Machine-learning estimates, not calculations

1. hexagonal boron nitride (0001) covered by antiperovskite Ti3AlN(111): estimated r2SCAN+rVV10 (remark: this method failed a lab check: work of separation) work of separation (WoS) 0.39 J m⁻²
2. Pm-3m TiRe(100) on R-3m Sr2NBr(10-11): estimated r2SCAN+rVV10 (remark: this method failed a lab check: work of separation) work of separation (WoS) 0.94 J m⁻²
3. R-3m NaHoS2(10-14) on F-43m AlP(110): estimated r2SCAN+rVV10 work of separation (WoS) 0.81 J m⁻²
4. cubic vanadium dihydride (111) covered by cubic Sc3InN(100): estimated r2SCAN+rVV10 work of separation (WoS) 2.15 J m⁻²
5. rutile iridium oxide (100) covered by pyrite-type palladium diantimonide (110): estimated r2SCAN+rVV10 work of separation (WoS) 1.94 J m⁻²
6. P63/mmc Pt2B(10-10) on P63mc AlN(10-10): estimated r2SCAN+rVV10 (remark: this method failed a lab check: work of separation) work of separation (WoS) 2.87 J m⁻²
7. hexagonal potassium phosphide (10-10) covered by fcc palladium(111): estimated r2SCAN+rVV10 (remark: this method failed a lab check: work of separation) work of separation (WoS) 0.87 J m⁻²
8. trigonal praseodymium oxyselenide (01-11) covered by rhombohedral RbLuSe2(10-11): estimated r2SCAN+rVV10 work of separation (WoS) 0.68 J m⁻²
9. cubic iridium(110) covered by hexagonal technetium(0001): estimated r2SCAN+rVV10 work of separation (WoS) 5.43 J m⁻²
10. kesterite CZTS(100) covered by orthorhombic Na3AgO2(001): estimated r2SCAN+rVV10 work of separation (WoS) 0.66 J m⁻²
11. cubic cesium hexachloroplumbate(IV) (100) covered by MoSi2-type TaNi2(001): estimated r2SCAN+rVV10 (remark: this method failed a lab check: work of separation) work of separation (WoS) 0.6 J m⁻²
12. cubic SiC2N4(100) covered by cubic tin telluride (100): estimated r2SCAN+rVV10 work of separation (WoS) 0.51 J m⁻²